Machine-learning estimates, not calculations

Formula & Functional & Remark & Work of separation [J/m²] \\
\hline
monoclinic Bi$_{2}$In$_{4}$S$_{9}$(100) covered by rock-salt LiF(100) & ML-predicted r2SCAN+rVV10 & - & 0.18 \\
Cmcm HfSi2(010) on Fm-3m NaCl(100) & ML-predicted r2SCAN+rVV10 & this method failed a lab check: work of separation & 0.2 \\
rhombohedral Bi$_{3}$Se$_{4}$(0001) covered by monoclinic TaSb$_{2}$(10$\bar{1}$) & ML-predicted r2SCAN+rVV10 & - & 0.69 \\
P-3m1 Ta2C(01-11) on I4/mcm Mo5Si3(101) & ML-predicted r2SCAN+rVV10 & - & 4.66 \\